Predictions of a model fitted to DFT (not first-principles results)

Within ML-r2SCAN+rVV10 with HSE06 band edges, the S_P defect in GaPSe₂S₂ (space group P222, #16) (remark: further charges may be stable) is found to have a transition level above valence band (+1/0) of 0.94 eV. Within ML-DD-RSH-CAM, Pr on Ba's site in BaNiO2 (space group Cmcm) (remark: further charges may be stable; 4f levels left out) is found to have a transition level above valence band (+1/0) of 2.15 eV. Within ML-hybrid DFT (HSE06), the La_Ba defect in BaBe₂Te₃ (space group Cc, #9) (remark: further charges may be stable) is found to have a transition level above valence band (+1/0) of 1.81 eV. S vacancy in AgCd2GaS4 (space group P2) was studied in ML-DD-RSH-CAM (remark: further charges may be stable), where its transition level above valence band (+1/0) equals 1.49 eV. Within ML-DD-RSH-CAM, Cl on O's site in Ba4Ta2O9 (space group P63/m) (remark: further charges may be stable) is found to have a transition level above valence band (+1/0) of 5.53 eV. Within ML-hybrid DFT (HSE06), the Cl_S defect in Sb₂S₃ (space group P1̄, #2) (remark: further charges may be stable) is found to have a transition level above valence band (+1/0) of 1.56 eV. The Pb_Bi defect in Nd₃Sc₂Bi₄I₃O₁₂ (space group I4/m, #87) was studied in ML-hybrid DFT (HSE06) (remark: further charges may be stable; 4f levels left out), where its transition level above valence band (+1/0) equals 0.31 eV. Within ML-r2SCAN+rVV10 with HSE06 band edges, interstitial Te in Cd5MgTe6 (space group C2/m) (remark: further charges may be stable) is found to have a transition level above valence band (+1/0) of 0.30 eV. Within ML-hybrid DFT (HSE06), Al on Zn's site in Zn2VN3 (space group Cmc21) (remark: further charges may be stable) is found to have a transition level above valence band (+1/0) of 2.22 eV. Within ML-r2SCAN with HSE06 band edges, the F_S defect in CuGe₂GaS₄ (space group I4̄2m, #121) (remark: further charges may be stable) is found to have a transition level above valence band (+1/0) of 0.97 eV. Within ML-r2SCAN with HSE06 band edges, F on O's site in Sr2TiVO6 (space group C2/m) (remark: further charges may be stable) is found to have a transition level above valence band (+1/0) of 1.86 eV. The V_O defect in ScGaO₃ (space group Pnma, #62) was studied in ML-r2SCAN with HSE06 band edges (remark: further charges may be stable), where its transition level above valence band (+1/0) equals 3.53 eV.